Estimates from a network trained on simulations for real and hypothetical materials

the β-(InxGa1−x)2O3 (x = 0.125)/β-(AlxIn1−x)2O3 (x = 0.75) interface, (001) orientation, at the in-plane lattice constant of β-AlGaO3 was studied in an ML model of a dielectric-dependent hybrid with spin–orbit coupling (remark: this method failed a lab check), where its VBO (β-In0.25Ga1.75O3 relative to β-Al1.5In0.5O3) equals 0.25 eV.
the Ba0.5Pb0.5Hf0.25Sn0.75O3/BaSnO3 interface, (001) orientation, at the in-plane lattice constant of Sr0.5Pb0.5Sn0.75Ti0.25O3 was studied in an ML model of a dielectric-dependent hybrid with spin–orbit coupling (remark: this method failed a lab check), where its VBO (Ba0.5Pb0.5Hf0.25Sn0.75O3 relative to BaSnO3) equals 0.73 eV.
Within an ML model of a dielectric-dependent hybrid with spin–orbit coupling, La0.5Y0.5LuO3/PbTiO3 on Ba0.5Pb0.5TiO3(001) (remark: this method failed a lab check) is found to have a VBO (La0.5Y0.5LuO3 relative to PbTiO3) of -0.60 eV.
Within an ML model of a dielectric-dependent hybrid with spin–orbit coupling, the β-(InxGa1−x)2O3 (x = 0.125)/β-AlInxGa1−xO3 (x = 0.5) interface, (010) orientation, at the in-plane lattice constant of β-Al0.5Ga1.5O3 (remark: this method failed a lab check) is found to have a VBO (β-In0.25Ga1.75O3 relative to β-AlIn0.5Ga0.5O3) of 0.00 eV.
Within an ML model of a dielectric-dependent hybrid with spin–orbit coupling, BiAl0.75Ga0.25O3/BiAlO3 on BiSc0.5In0.5O3(001) (remark: this method failed a lab check) is found to have a VBO (BiAl0.75Ga0.25O3 relative to BiAlO3) of 0.10 eV.
Within an ML model of a dielectric-dependent hybrid with spin–orbit coupling, the SrSnO3/SrxCa1−xHfO3 (x = 0.5) interface, (001) orientation, at the in-plane lattice constant of LaScO3 (remark: this method failed a lab check) is found to have a VBO (SrSnO3 relative to Sr0.5Ca0.5HfO3) of -0.14 eV.
Within an ML model of a dielectric-dependent hybrid with spin–orbit coupling, the SrxCa1−xSnO3 (x = 0.5)/BaSnO3 interface, (001) orientation, at the in-plane lattice constant of YScO3 (remark: this method failed a lab check) is found to have a VBO (Sr0.5Ca0.5SnO3 relative to BaSnO3) of -0.09 eV.
the LaGaxSc1−xO3 (x = 0.25)/LaxY1−xLuO3 (x = 0.5) interface, (001) orientation, at the in-plane lattice constant of KTaO3 was studied in an ML model of a dielectric-dependent hybrid with spin–orbit coupling (remark: this method failed a lab check), where its VBO (LaGa0.25Sc0.75O3 relative to La0.5Y0.5LuO3) equals -0.45 eV.
the β-(AlxGa1−x)2O3 (x = 0.25)/β-Al0.75In0.5Ga0.75O3 interface, (010) orientation, at the in-plane lattice constant of β-Al0.25In0.25Ga1.5O3 was studied in an ML model of a dielectric-dependent hybrid with spin–orbit coupling (remark: this method failed a lab check), where its VBO (β-Al0.5Ga1.5O3 relative to β-Al0.75In0.5Ga0.75O3) equals 0.06 eV.
the β-Al0.25In0.5Ga1.25O3/β-AlGaO3 interface, (001) orientation, at the in-plane lattice constant of β-Ga2O3 was studied in an ML model of a dielectric-dependent hybrid with spin–orbit coupling (remark: this method failed a lab check), where its VBO (β-Al0.25In0.5Ga1.25O3 relative to β-AlGaO3) equals 0.30 eV.
Within an ML model of a dielectric-dependent hybrid with spin–orbit coupling, the β-(AlxGa1−x)2O3 (x = 0.75)/β-(AlxIn1−x)2O3 (x = 0.75) interface, (−201) orientation, at the in-plane lattice constant of β-Ga2O3 (remark: this method failed a lab check) is found to have a VBO (β-Al1.5Ga0.5O3 relative to β-Al1.5In0.5O3) of -0.32 eV.
β-Al1.25In0.25Ga0.5O3/β-Al1.5Ga0.5O3 on β-Al0.5Ga1.5O3(010) was studied in an ML model of a dielectric-dependent hybrid with spin–orbit coupling (remark: this method failed a lab check), where its VBO (β-Al1.25In0.25Ga0.5O3 relative to β-Al1.5Ga0.5O3) equals -0.01 eV.
the BiAlxSc1−xO3 (x = 0.75)/LaAlxLu1−xO3 (x = 0.75) interface, (001) orientation, at the in-plane lattice constant of SrTiO3 was studied in an ML model of a dielectric-dependent hybrid with spin–orbit coupling (remark: this method failed a lab check), where its VBO (BiAl0.75Sc0.25O3 relative to LaAl0.75Lu0.25O3) equals 0.49 eV.
Within an ML model of a dielectric-dependent hybrid with spin–orbit coupling, the β-(AlxGa1−x)2O3 (x = 0.375)/β-AlInxGa1−xO3 (x = 0.5) interface, (−201) orientation, at the in-plane lattice constant of β-Al0.25Ga1.75O3 (remark: this method failed a lab check) is found to have a VBO (β-Al0.75Ga1.25O3 relative to β-AlIn0.5Ga0.5O3) of -0.37 eV.
the KxAg1−xNbO3 (x = 0.5)/KNbO3 interface, (001) orientation, at the in-plane lattice constant of BaSnO3 was studied in an ML model of a dielectric-dependent hybrid with spin–orbit coupling (remark: this method failed a lab check), where its VBO (K0.5Ag0.5NbO3 relative to KNbO3) equals 0.13 eV.
Within an ML model of a dielectric-dependent hybrid with spin–orbit coupling, the KxNa1−xTaO3 (x = 0.5)/LaInO3 interface, (001) orientation, at the in-plane lattice constant of KNbO3 (remark: this method failed a lab check) is found to have a VBO (K0.5Na0.5TaO3 relative to LaInO3) of -0.27 eV.
the PbTiO3/LaScO3 interface, (001) orientation, at the in-plane lattice constant of BaTiO3 was studied in an ML model of a dielectric-dependent hybrid with spin–orbit coupling (remark: this method failed a lab check), where its VBO (PbTiO3 relative to LaScO3) equals 1.08 eV.
the SrHfO3/PbSnxTi1−xO3 (x = 0.25) interface, (001) orientation, at the in-plane lattice constant of KTaO3 was studied in an ML model of a dielectric-dependent hybrid with spin–orbit coupling (remark: this method failed a lab check), where its VBO (SrHfO3 relative to PbSn0.25Ti0.75O3) equals -1.38 eV.
Within an ML model of a dielectric-dependent hybrid with spin–orbit coupling, the BaxSr1−xZrO3 (x = 0.5)/YScxLu1−xO3 (x = 0.5) interface, (001) orientation, at the in-plane lattice constant of BaSn0.5Ti0.5O3 (remark: this method failed a lab check) is found to have a VBO (Ba0.5Sr0.5ZrO3 relative to YSc0.5Lu0.5O3) of -0.78 eV.
Within an ML model of a dielectric-dependent hybrid with spin–orbit coupling, the BaxPb1−xTiO3 (x = 0.5)/AgTaO3 interface, (001) orientation, at the in-plane lattice constant of SrTiO3 (remark: this method failed a lab check) is found to have a VBO (Ba0.5Pb0.5TiO3 relative to AgTaO3) of 0.46 eV.
Within an ML model of a dielectric-dependent hybrid with spin–orbit coupling, the β-Al0.5In0.25Ga1.25O3/β-AlInxGa1−xO3 (x = 0.25) interface, (001) orientation, at the in-plane lattice constant of β-In0.25Ga1.75O3 (remark: this method failed a lab check) is found to have a VBO (β-Al0.5In0.25Ga1.25O3 relative to β-AlIn0.25Ga0.75O3) of 0.21 eV.
Within an ML model of a dielectric-dependent hybrid with spin–orbit coupling, the β-Al1.5In0.25Ga0.25O3/β-Al0.25In0.25Ga1.5O3 interface, (001) orientation, at the in-plane lattice constant of β-Al0.75In0.25GaO3 (remark: this method failed a lab check) is found to have a VBO (β-Al1.5In0.25Ga0.25O3 relative to β-Al0.25In0.25Ga1.5O3) of -0.31 eV.
Within an ML model of a dielectric-dependent hybrid with spin–orbit coupling, β-Al0.75Ga1.25O3/β-In0.25Ga1.75O3 on β-Al0.25Ga1.75O3(−201) (remark: this method failed a lab check) is found to have a VBO (β-Al0.75Ga1.25O3 relative to β-In0.25Ga1.75O3) of -0.26 eV.
the β-(AlxGa1−x)2O3 (x = 0.375)/β-Al0.5In0.25Ga1.25O3 interface, (001) orientation, at the in-plane lattice constant of β-Al1.25Ga0.75O3 was studied in an ML model of a dielectric-dependent hybrid with spin–orbit coupling (remark: this method failed a lab check), where its VBO (β-Al0.75Ga1.25O3 relative to β-Al0.5In0.25Ga1.25O3) equals -0.18 eV.
PbHfO3/AgNbO3 on LSAT(001) was studied in an ML model of a dielectric-dependent hybrid with spin–orbit coupling (remark: this method failed a lab check), where its VBO (PbHfO3 relative to AgNbO3) equals 0.01 eV.
Within an ML model of a dielectric-dependent hybrid with spin–orbit coupling, KTaO3/Ba0.5Sr0.5TiO3 on PbSnO3(001) (remark: this method failed a lab check) is found to have a VBO (KTaO3 relative to Ba0.5Sr0.5TiO3) of -0.29 eV.
the β-Al0.75In0.5Ga0.75O3/β-Al0.25In0.25Ga1.5O3 interface, (010) orientation, at the in-plane lattice constant of β-Al0.5Ga1.5O3 was studied in an ML model of a dielectric-dependent hybrid with spin–orbit coupling (remark: this method failed a lab check), where its VBO (β-Al0.75In0.5Ga0.75O3 relative to β-Al0.25In0.25Ga1.5O3) equals 0.06 eV.
Within an ML model of a dielectric-dependent hybrid with spin–orbit coupling, KTaO3/Sr0.5Ca0.5HfO3 on BaSn0.25Ti0.75O3(001) (remark: this method failed a lab check) is found to have a VBO (KTaO3 relative to Sr0.5Ca0.5HfO3) of 0.31 eV.
the SrSnO3/SrxPb1−xTiO3 (x = 0.5) interface, (001) orientation, at the in-plane lattice constant of LaGaO3 was studied in an ML model of a dielectric-dependent hybrid with spin–orbit coupling (remark: this method failed a lab check), where its VBO (SrSnO3 relative to Sr0.5Pb0.5TiO3) equals -1.88 eV.
the β-Ga2O3/β-(AlxGa1−x)2O3 (x = 0.125) interface, (001) orientation, at the in-plane lattice constant of β-Al1.25In0.25Ga0.5O3 was studied in an ML model of a dielectric-dependent hybrid with spin–orbit coupling (remark: this method failed a lab check), where its VBO (β-Ga2O3 relative to β-Al0.25Ga1.75O3) equals 0.00 eV.
Within an ML model of a dielectric-dependent hybrid with spin–orbit coupling, the Ba0.5Pb0.5Hf0.75Ti0.25O3/LaScO3 interface, (001) orientation, at the in-plane lattice constant of Sr0.5Ca0.5TiO3 (remark: this method failed a lab check) is found to have a VBO (Ba0.5Pb0.5Hf0.75Ti0.25O3 relative to LaScO3) of 0.66 eV.
the AgNbO3/CaTiO3 interface, (001) orientation, at the in-plane lattice constant of Ba0.5Pb0.5TiO3 was studied in an ML model of a dielectric-dependent hybrid with spin–orbit coupling (remark: this method failed a lab check), where its VBO (AgNbO3 relative to CaTiO3) equals 0.70 eV.